Estimates from a network trained on simulations for known or invented materials (not calculations).

C₁₄H₁₆N₂ (space group No. 14), at 300 K | ML-r²SCAN | lattice thermal diffusivity 0.99 mm²/s
In2UN4 (space group Fd-3m), at 300 K | ML-r²SCAN | lattice thermal diffusivity 5.4 mm²/s
Na2ZrSO3 (space group P2/m), at 300 K | ML-r2SCAN+rVV10 | lattice thermal diffusivity 1.29 mm²/s
Be2SnSiN4 (space group P-1), at 300 K | ML-r²SCAN | lattice thermal diffusivity 12.9 mm²/s
Sn₃ZrO₈ (space group No. 121), at 300 K | ML-r²SCAN | lattice thermal diffusivity 3.85 mm²/s
TiSi₅Te₆O₆ (space group No. 1), at 300 K | ML-r2SCAN+U | lattice thermal diffusivity 1.80 mm²/s
Rb2LaY2ScTeS8 (space group R3), at 300 K | ML-r2SCAN+rVV10 | lattice thermal diffusivity 0.91 mm²/s
K3NaGe4 (space group Pnma), at 300 K | ML-r²SCAN | lattice thermal diffusivity 0.356 mm²/s
In₇GaSe₁₂ (space group No. 36), at 300 K | ML-r2SCAN+rVV10 | lattice thermal diffusivity 0.77 mm²/s
BaFeIO₆ (space group No. 149), at 300 K | ML-r2SCAN+U | lattice thermal diffusivity 2.41 mm²/s
praseodymium orthoborate (space group No. 2), at 300 K | ML-r²SCAN | lattice thermal diffusivity 1.24 mm²/s
K₃Na₂LiAsP₁₇ (space group No. 1), at 300 K | ML-r2SCAN+rVV10 | lattice thermal diffusivity 0.280 mm²/s
Ce₂Nd₂Zn₉Co₃O₁₉ (space group No. 14), at 300 K | ML-r²SCAN | lattice thermal diffusivity 0.95 mm²/s
Y7TiW7SiO32 (space group P1), at 300 K | ML-r2SCAN+U | lattice thermal diffusivity 1.47 mm²/s
Ba₂InB₃O₈ (space group No. 121), at 300 K | ML-r²SCAN | lattice thermal diffusivity 0.85 mm²/s
Cs₂NaAl₃F₁₂ (space group No. 1), at 300 K | ML-r²SCAN | lattice thermal diffusivity 0.58 mm²/s
AgZn₂ScS₄ (space group No. 8), at 300 K | ML-r2SCAN+rVV10 | lattice thermal diffusivity 0.87 mm²/s
Y₃FeO₆ (space group No. 36), at 300 K | ML-r2SCAN+U | lattice thermal diffusivity 2.16 mm²/s
CaSn(GaO₃)₂ (space group No. 148), at 300 K | ML-r²SCAN | lattice thermal diffusivity 3.76 mm²/s
BaScAgTe3 (space group Cmcm), at 300 K | ML-r2SCAN+rVV10 | lattice thermal diffusivity 0.97 mm²/s
BaY₃Mg₂Tl₃S₉ (space group No. 161), at 300 K | ML-r²SCAN | lattice thermal diffusivity 0.53 mm²/s
HoPSe₄ (space group No. 82), at 300 K | ML-r²SCAN | lattice thermal diffusivity 0.54 mm²/s
Li3CuO3 (space group P42/mnm), at 300 K | ML-r²SCAN | lattice thermal diffusivity 1.67 mm²/s
Tl₃AgMo₂O₈ (space group No. 164), at 300 K | ML-r²SCAN | lattice thermal diffusivity 0.321 mm²/s
RbCa(SiO₃)F (space group No. 189), at 300 K | ML-r²SCAN | lattice thermal diffusivity 0.89 mm²/s
Ba₂CoO₃ (space group No. 64), at 300 K | ML-r2SCAN+U | lattice thermal diffusivity 1.28 mm²/s
ZnCd7Te8 (space group F-43m), at 300 K | ML-r2SCAN+rVV10 | lattice thermal diffusivity 3.25 mm²/s
Cd₃SrSe₄ (space group No. 160), at 300 K | ML-r²SCAN | lattice thermal diffusivity 1.16 mm²/s
GeSeS (space group C2/m), at 300 K | ML-r2SCAN+rVV10 | lattice thermal diffusivity 3.68 mm²/s
Cs2Mo3O9(SO3) (space group P63), at 300 K | ML-r²SCAN | lattice thermal diffusivity 0.60 mm²/s
Na6TeO6 (space group Cmcm), at 300 K | ML-r²SCAN | lattice thermal diffusivity 1.06 mm²/s
BiYSe₃ (space group No. 160), at 300 K | ML-r2SCAN+rVV10 | lattice thermal diffusivity 2.13 mm²/s